Estimates for ideal, clean interfaces

- Nb$_{3}$B$_{4}$(001) (Immm) on RhSi(110) (P2$_{1}$3): ML-predicted r2SCAN+rVV10 W$_{sep}$ 4.1 J m⁻²
- GaN(0001)A (P6$_{3}$mc) on BaCO$_{3}$(001) (Pnma): ML-predicted r2SCAN+rVV10 W$_{sep}$ 1.2 J m⁻²
- Ag(110) (Fm$\bar{3}$m) on Bi$_{2}$Ir$_{2}$O$_{7}$(110) (Fd$\bar{3}$m): ML-predicted r2SCAN+rVV10 W$_{sep}$ 1.5 J m⁻²
- BeO(0001)A (P6$_{3}$mc) on TcP$_{3}$(100) (Pnma): ML-predicted r2SCAN+rVV10 W$_{sep}$ 1.5 J m⁻²
- In(110) (I4/mmm) on Zr(10$\bar{1}$1) (P6$_{3}$/mmc): ML-predicted r2SCAN+rVV10 W$_{sep}$ 2.7 J m⁻²
- Ni$_{2}$Si(100) (Pnma) on AlP(110) (F$\bar{4}$3m): ML-predicted r2SCAN+rVV10 (remark: this method failed a lab check: work of separation) W$_{sep}$ 2.2 J m⁻²
- PdGa(100) (P2$_{1}$3) on FePd(001) (P4/mmm): ML-predicted r2SCAN+rVV10 W$_{sep}$ 3.4 J m⁻²
- YPt$_{3}$(100) (Pm$\bar{3}$m) on NaF(100) (Fm$\bar{3}$m): ML-predicted r2SCAN+rVV10 (remark: this method failed a lab check: work of separation) W$_{sep}$ 0.6 J m⁻²
- Nb$_{5}$N$_{6}$(0001) (P6$_{3}$/mcm) on TaO$_{2}$(100) (P4$_{2}$/mnm): ML-predicted r2SCAN+rVV10 W$_{sep}$ 2.2 J m⁻²
- LiGa(110) (Fd$\bar{3}$m) on Gd$_{2}$Sn$_{2}$O$_{7}$(110) (Fd$\bar{3}$m): ML-predicted r2SCAN+rVV10 (remark: this method failed a lab check: work of separation) W$_{sep}$ 1.4 J m⁻²
- HoHg(111) (Pm$\bar{3}$m) on Sc$_{3}$InN(110) (Pm$\bar{3}$m): ML-predicted r2SCAN+rVV10 W$_{sep}$ 2.3 J m⁻²
- K$_{2}$PdCl$_{4}$(001) (P4/mmm) on Zr$_{3}$GeO$_{8}$(001) (I$\bar{4}$2m): ML-predicted r2SCAN+rVV10 W$_{sep}$ 0.3 J m⁻²
- Ti$_{3}$InN(100) (Pm$\bar{3}$m) on Y$_{2}$C$_{3}$(100) (I$\bar{4}$3d): ML-predicted r2SCAN+rVV10 W$_{sep}$ 3.2 J m⁻²
- P21/m HfTe3(001) on I4/mcm Ta2Ni(101): ML-predicted r2SCAN+rVV10 W$_{sep}$ 2.7 J m⁻²
- YSi$_{2}$(10$\bar{1}$1) (P6/mmm) on ZrSiSe(001) (P4/nmm): ML-predicted r2SCAN+rVV10 W$_{sep}$ 0.5 J m⁻²
- PaN(111) (Fm$\bar{3}$m) on 6H SiC(0001)A: ML-predicted r2SCAN+rVV10 (remark: this method failed a lab check: work of separation) W$_{sep}$ 4.4 J m⁻²
- DyH$_{2}$(110) (Fm$\bar{3}$m) on TiH$_{2}$(101) (I4/mmm): ML-predicted r2SCAN+rVV10 W$_{sep}$ 1.5 J m⁻²
- VTc(100) (Pm$\bar{3}$m) on TiGe$_{2}$(111) (Fddd): ML-predicted r2SCAN+rVV10 W$_{sep}$ 4.4 J m⁻²
- Ti$_{4}$O$_{5}$(100) (I4/m) on HfRu(100) (Pm$\bar{3}$m): ML-predicted r2SCAN+rVV10 W$_{sep}$ 3.6 J m⁻²
- NiAl(110) deposited on rutile-structured ZnF$_{2}$(100): ML-predicted r2SCAN+rVV10 (remark: this method has passed no lab check, and failed one on pairs that react) W$_{sep}$ 0.8 J m⁻²
- Fm-3m InTe(111) on Fm-3m Ca(111): ML-predicted r2SCAN+rVV10 W$_{sep}$ 2 J m⁻²
- TiAl$_{3}$(001) (I4/mmm) on ZnAs(010) (Pbca): ML-predicted r2SCAN+rVV10 (remark: this method failed a lab check: work of separation) W$_{sep}$ 2 J m⁻²
- Co$_{2}$MnGe(110) (Fm$\bar{3}$m) on SnSe$_{2}$(0001) (P$\bar{3}$m1): ML-predicted r2SCAN+rVV10 (remark: this method failed a lab check: work of separation) W$_{sep}$ 1.6 J m⁻²
- Ru(0001) (P6$_{3}$/mmc) on Fe(100) (Im$\bar{3}$m): ML-predicted r2SCAN+rVV10 W$_{sep}$ 4.8 J m⁻²
- Pt(111) (Fm$\bar{3}$m) on RhF$_{3}$(0001) (R$\bar{3}$c): ML-predicted r2SCAN+rVV10 (remark: this method failed a lab check: work of separation) W$_{sep}$ 1.9 J m⁻²
- YbIn(111) (Pm$\bar{3}$m) on NbSe$_{2}$(0001) (P6$_{3}$/mmc): ML-predicted r2SCAN+rVV10 W$_{sep}$ 1.6 J m⁻²
- Pnma SnS(100) on F-43m AlSb(111)A: ML-predicted r2SCAN+rVV10 W$_{sep}$ 0.5 J m⁻²
- K$_{2}$PtS$_{2}$(011) (Immm) on CaAgP(10$\bar{1}$0) (P$\bar{6}$2m): ML-predicted r2SCAN+rVV10 W$_{sep}$ 0.6 J m⁻²
- Mn$_{2}$Au(110) (I4/mmm) on MgGeP$_{2}$(001) (I$\bar{4}$2d): ML-predicted r2SCAN+rVV10 (remark: this method failed a lab check: work of separation) W$_{sep}$ 1.9 J m⁻²
- Cu(111) (Fm$\bar{3}$m) on Ba$_{2}$SnO$_{4}$(001) (I4/mmm): ML-predicted r2SCAN+rVV10 (remark: this method failed a lab check: work of separation) W$_{sep}$ 0.7 J m⁻²
- ZrB$_{2}$(11$\bar{2}$0) (P6/mmm) on TiSi$_{2}$(010) (Cmcm): ML-predicted r2SCAN+rVV10 W$_{sep}$ 3.8 J m⁻²
- Fd-3m Bi2Ir2O7(100) on Fm-3m ZrN(100): ML-predicted r2SCAN+rVV10 W$_{sep}$ 3 J m⁻²